These calculated values have been blurred a little, so none is exact

approximate HSE06 predicts that a nearest-neighbor pair of an yttrium atom occupying a zirconium site and lanthanum at a zirconium site in baddeleyite (ZrO2) (remark: the host may rearrange around La_Zr–Y_Zr(+2); the host may rearrange around La_Zr(+1); the host may rearrange around Y_Zr(+1)) has a binding energy for La_Zr(+1) + Y_Zr(+1) → La_Zr–Y_Zr(+2) of 0.9 eV. approximate HSE06 gives the Hf_In-Mg_Zn complex in InGaZnO4 (space group P2/m) (an ordered alloy) a binding energy of the +1 complex of -0.06 eV. approximate HSE06 predicts that nitrogen at an oxygen site paired with a missing oxygen atom in monoclinic HfO2 has a transition level above valence band (+4/+3) of 0.8 eV. approximate HSE06 predicts that a nearest-neighbor pair of a missing N atom and Ge replacing a Si atom in β-Si3N4 has a binding energy for E_F pinned at the conduction band's bottom of 0.67 eV. approximate HSE06 predicts that one La atom in place of a host Hf atom in the first coordination shell of substitutional Sc on the Hf site in HfZrO4 (space group Pc) (an ordered alloy) (remark: the host may rearrange around La_Hf–Sc_Hf(+2); the host may rearrange around La_Hf(+1); the host may rearrange around Sc_Hf(+1)) has a binding energy of the +2 complex of 1.15 eV. approximate HSE06 gives one Mg atom in place of a host Ti atom next to a vacancy on the O sublattice in rutile TiO2 (remark: sensitive to the host's soft mode) a ε(0/-1) above the valence band maximum of 2.84 eV. approximate HSE06 gives a single F atom replacing O as a nearest neighbour of a single In vacancy in bixbyite In2O3 (remark: the host may rearrange around F_O–v_In(+2); the host may rearrange around F_O–v_In(+1)) a ε(+2/+1) referenced to the valence band edge of 0.63 eV. approximate HSE06 predicts that one N atom in place of a host O atom paired with the S_O substitutional defect at nearest-neighbour distance in low quartz (SiO2) has a binding energy of the complex formed via N_O(0) + S_O(+1) → N_O–S_O(+1) of 1.98 eV. approximate r2SCAN predicts that Ti on Zn moving with a neighbouring V_Zn carrying total charge 0 in ZnS (zinc-blende) has an activation energy for migration (in all three dimensions) of 1.06 eV. approximate HSE06 gives the +2 state of diffusing Pt interstitials in fluorite CaF2 a hopping barrier for long-range diffusion (in all three dimensions) of 1.94 eV. approximate HSE06 gives a single Be atom replacing Ga in the first coordination shell of Te on the As sublattice in zinc-blende GaAs (space group F-43m) a neutral complex dissociation energy of 1.81 eV. approximate r2SCAN predicts that the As interstitial in charge state +3 in zircon, ZrSiO4 has a rate-limiting migration barrier (along [0 0 1]) of 1.25 eV. approximate HSE06 predicts that Ca at a site normally held by Ga and the Sn_Ga substitutional defect side by side in beta-Ga2O3 has a binding energy of the neutral pair of 3.31 eV. approximate r2SCAN gives Fe(Y) diffusing via V(Y) with charge -3 in YOF (rhombohedral, unpaired electrons: 5) a kinetic barrier to long-range diffusion (within the (0 0 1) plane) of 3.31 eV. approximate r2SCAN predicts that vacancy-mediated Re_Al (V_Al partner) in fcc Al (remark: The lowest form has the vacancy as far from the guest as the definition allows, so they may repel, and be kept together only by the definition) has an activation energy for migration (in all three dimensions) of 3.24 eV. approximate HSE06 predicts that an Al atom occupying a Si site next to an Al atom occupying a Si site in silicon has a transition level above valence band (0/-1) of 0.15 eV. approximate HSE06 predicts that the B_Si-P_Si pair in HfSiO4 (space group I41/amd) has a +1/0 charge-state transition energy above the VBM of 0.44 eV. approximate HSE06 gives the As_B-V_B complex in zinc-blende BAs an energy released by the reaction As_B(+1) + v_B(-2) → As_B–v_B(-1) of 2.55 eV. approximate HSE06 predicts that the Al_Si-F_i complex in 4H-SiC has an equilibrium binding energy at mid-gap of -0.32 eV. approximate HSE06 gives the Ag_Zn-Li_Zn complex in wurtzite ZnO a transition level above valence band (-1/-2) of 2.07 eV. approximate HSE06 predicts that substitutional S on the Ge site immediately neighbouring one B atom in place of a host Ge atom in diamond-cubic Ge has a binding energy (positive if they attract) (B_Ge(-1) + S_Ge(+1) → B_Ge–S_Ge(0)) of 0.09 eV. approximate HSE06 predicts that N at a site normally held by O directly beside a vacant La site in hexagonal La2O3 (space group P-3m1) has a thermodynamic -3/-4 level above the valence band of 3.11 eV. approximate HSE06 predicts that the -3 state of Be-site Li with an adjacent Be vacancy in wurtzite BeO (remark: The guest and the vacancy have formal charges of one sign, so they may repel, and be kept together only by the definition) has a long-range migration barrier (within the (0 0 1) plane) of 1.53 eV. approximate HSE06 predicts that a nearest-neighbor pair of a H atom at an interstitial site and In replacing a Cd atom in cubic CdTe has a +2/0 level relative to the VBM of 0.54 eV. approximate HSE06 gives N at a site normally held by O with Ca occupying one Al site as its nearest neighbour in sapphire (Al2O3) a thermodynamic -1/-2 level above the valence band of 4.28 eV. approximate r2SCAN predicts that K interstitial [+1] in LaAlO3 (space group R-3c) (rhombohedral) has an activation energy for migration (in all three dimensions) of 1.4 eV. approximate HSE06 predicts that interstitial H and an extra H atom between lattice sites side by side in bixbyite Sc2O3 has a reaction energy gain for H_i(+1) + H_i(+1) → H_i–H_i(+2) of -0.6 eV. approximate HSE06 gives Cl on interstitial sites, q = -1 in LiTaO3 (space group R3c) (rhombohedral) (remark: In r2SCAN another form that isn't compact lies up to 0.3 eV below the one that the barrier counts from) a hopping barrier for long-range diffusion (in all three dimensions) of 1.09 eV. approximate r2SCAN predicts that interstitial Ga atoms in the +3 charge state in MgO (space group Fm-3m) (rock-salt) has a migration barrier (in all three dimensions) of 0.58 eV. approximate HSE06 predicts that interstitially diffusing S with charge -2 in wurtzite AlN (remark: r2SCAN's barrier changed by +0.35 eV from the smaller supercell to the larger, so it may not be converged in the cell's size) has an activation energy for migration (within the (0 0 1) plane) of 1.12 eV. approximate HSE06 gives a vacancy left by a missing O atom adjacent to a single K atom replacing Sn in romarchite (SnO) (remark: at or just beyond a band edge in HSE06) a +1/-1 level relative to the VBM of 0.81 eV. approximate HSE06 gives a complex of N in place of one Se atom and P on the Se site in bulk 2H-WSe2 (remark: N_Se–P_Se(-2) has its parts in two layers) a reaction energy gain for N_Se(-1) + P_Se(-1) → N_Se–P_Se(-2) of -0.84 eV.